Within ML-r2SCAN+U+rVV10, SnIn2MoCl6 (space group No. 2) is found to have a hole mass of 1.74 m_e.
CoLi2F5 (space group No. 15) was studied in ML-r2SCAN+U, where its hole mass equals 22.3 m_e.
Within ML-r2SCAN+rVV10, SnRbCsS3 (space group No. 2) is found to have a hole mass of 4.0 m_e.
Within ML-r2SCAN+U, Sn2CrPO6 (space group I4/mmm) is found to have a hole mass of 4.2 m_e.
Within ML-r2SCAN+rVV10, C14H24CuN2O10S4 (space group P-1) is found to have a hole mass of 14.5 m_e.
Within ML-r²SCAN, AgBaNaSiO4 (space group No. 82) is found to have a hole mass of 2.15 m_e.
C12H18N8O2 (space group No. 2) was studied in ML-r2SCAN+rVV10, where its hole mass equals 7.5 m_e.
C10H10Br8N2Sn (space group No. 2) was studied in ML-r2SCAN+rVV10, where its hole mass equals 7.1 m_e.
Within ML-r2SCAN+U, Ni3Mg2O8 (space group No. 186) is found to have a hole mass of 5.9 m_e.
Within ML-r2SCAN+U, SnP4O12 (space group P21/c) is found to have a hole mass of 16.2 m_e.
Hf9O12N8 (space group No. 2) was studied in ML-r2SCAN+rVV10, where its hole mass equals 2.32 m_e.
Fr2PuBr2I4 (space group C2/m) was studied in ML-r2SCAN+rVV10, where its hole mass equals 1.93 m_e.
MoMgF8 (space group No. 124) was studied in ML-r2SCAN+rVV10, where its hole mass equals 7.4 m_e.
Within ML-r²SCAN, TiKRb2OF5 (space group No. 107) is found to have a hole mass of 7.8 m_e.
Within ML-r²SCAN, U2ScRb3O9 (space group No. 164) is found to have a hole mass of 2.08 m_e.
Within ML-r²SCAN, Zn15PbSi8O32 (space group No. 1) is found to have a hole mass of 7.6 m_e.
Ba2VH14C17O4F (space group No. 82) was studied in ML-r2SCAN+rVV10, where its hole mass equals 13.1 m_e.
InTa2ScO8 (space group No. 12) was studied in ML-r²SCAN, where its hole mass equals 2.16 m_e.
NaSc2TlSe2F12 (space group P-31c) was studied in ML-r2SCAN+U, where its hole mass equals 8.9 m_e.
TaAg7S6 (space group No. 8) was studied in ML-r2SCAN+rVV10, without spin-orbit coupling, averaged at 300 K, over all directions, where its mean hole mass equals 1.35 mₑ.
Cu3TaS4 (space group Pmn21) was studied in ML-r²SCAN, where its hole mass equals 1.38 m_e.
Ga3AsS3 (space group No. 160) was studied in ML-r²SCAN, where its hole mass equals 0.78 m_e.
InBrCl2 (space group No. 2) was studied in ML-r2SCAN+rVV10, where its hole mass equals 2.86 m_e.
Within ML-r2SCAN+rVV10, Ge15H17N3O (space group P-1) is found to have a hole mass of 1.79 m_e.
SnIn2CdP4 (space group No. 121) was studied in ML-HSE06 with spin–orbit coupling, where its hole mass equals 0.49 m_e.
Ba3Ge4Se (space group No. 140) was studied in ML-r2SCAN+rVV10, where its hole mass equals 0.58 m_e.
KNaNdNbO5 (space group P4/nmm) was studied in ML-r²SCAN, where its hole mass equals 1.94 m_e.
Within ML-r2SCAN+rVV10, K3PH6C2O8 (space group No. 2) is found to have a hole mass of 24.7 m_e.
La3As5O12 (space group No. 217) was studied in ML-r²SCAN, where its hole mass equals 9.6 m_e.
Within ML-r2SCAN+rVV10, ZnMgTe2 (space group No. 33) is found to have a hole mass of 0.85 m_e.
Within ML-r2SCAN+rVV10, C20H40CuN6O6 (space group No. 2) is found to have a hole mass of 25.3 m_e.
C13H9N5O2 (space group No. 2) was studied in ML-r2SCAN+rVV10, where its hole mass equals 6.7 m_e.